Properties predicted by machine learning for known or invented materials (not simulated directly):

formula, symmetry, case, method, remark, result
strontium palladium iridium oxide Sr2PdIrO6, No. 87, -, ML-r2SCAN meta-GGA, -, estimated electronic band gap 0.08 eV
IrGa on BP(001), -, -, ML-r²SCAN with HSE06 band edges, this method failed a lab check, electron barrier height 1.29 eV
yttrium scandium oxide YSc3O6, No. 11, N substituting for O (NO), "an ML model of the study of a defect (r²SCAN, against HSE06's band edges)", further charges may be stable, mid-gap defect formation energy in the most favourable chemical-potential limit 1.77 eV
Ti2Pt2Sn intermetallic, No. 65, -, ML-r2SCAN meta-GGA, -, G 61 GPa
Sr6Ge2NS, No. 121, -, ML-r2SCAN meta-GGA, -, Drude plasma energy ħΩ_p 1.71 eV
LaAlO3/AgSbO3 on Ba0.5Pb0.5TiO3(001), -, -, an ML model of a dielectric-dependent hybrid with spin–orbit coupling, this method failed a lab check, conduction band offset (AgSbO3 relative to LaAlO3) -3.76 eV
SnP3/CdZnTe2(110) interface, -, -, ML-r2SCAN meta-GGA, -, interfacial energy 0.62 J m-2
"(U,Lu)Ox-inserted amorphous SiO2/HfO2 (inserted cations: 75% U, 25% Lu)", -, -, ML-r2SCAN meta-GGA, a learned potential made the glass; this method failed a lab check; the HfO2 is largely crystalline, threshold voltage shift -0.140 V
ordered Mg0.5Zn0.5S, No. 160, -, ML-HSE06 hybrid DFT, -, electronic dielectric constant 4.44
GaAs0.5625P0.1875Sb0.25/Si0.9375Ge0.0625 on Si0.625Ge0.375(001), -, -, ML-HSE06 with spin–orbit coupling, this method failed a lab check, conduction band offset (Si0.9375Ge0.0625 relative to GaAs0.5625P0.1875Sb0.25) -0.57 eV
ordered BeSe0.25S0.75, No. 31, Se self-interstitial (Se_i), ML-HSE06 hybrid DFT, further charges may be stable, (+1/0) charge transition level above the VBM 0.84 eV
melt-quenched amorphous 60.2ZnO·37.8GeO2·2In2O3, -, -, ML-r²SCAN+rVV10, a learned potential made the glass, E 82 GPa
AcB2Sb5O15, No. 61, -, ML-r²SCAN+U, -, estimated electronic band gap 3.27 eV
melt-quenched amorphous Ge12Sb19S69, -, -, ML-r²SCAN+rVV10, a learned potential made the glass, E 16.3 GPa
C4S2F12, No. 14, -, ML-r2SCAN meta-GGA, -, r2SCAN electronic dielectric constant 2.18
SrLaAuZn intermetallic, No. 99, -, ML-r2SCAN meta-GGA, -, estimated electronic band gap 0.00 eV
MnGeO4, No. 65, -, ML-r2SCAN meta-GGA, -, electronic dielectric constant 6.45
melt-quenched amorphous 68P2O5·32Al2O3, -, -, ML-r²SCAN+rVV10, a learned potential made the glass, E 60 GPa
NdBi3Se6, Pmn21, (010) surface, ML-r2SCAN meta-GGA, 4f levels left out, VBM depth below vacuum 5.63 eV
ordered Rb0.75Li0.25Br, No. 129, (100) face, ML-r²SCAN+rVV10, -, VBM depth below vacuum 5.96 eV
"LaAsTe(100) grown on BaPdS2(110), fit 2", -, -, ML-r²SCAN+rVV10 with HSE06 band edges, -, valence band offset (LaAsTe relative to BaPdS2) 0.94 eV
amorphous Si73Al27 oxynitride with 41% N, -, -, ML-r²SCAN+rVV10, a learned potential made the glass, density 2.80 g/cc
ZrCdCu2Te2S2, No. 5, (100) face, ML-r²SCAN+rVV10, -, VBM depth below vacuum 5.11 eV
bromine in molybdenum at 900 K, -, -, ML-r2SCAN meta-GGA, -, free energy of grain boundary segregation -1.69 eV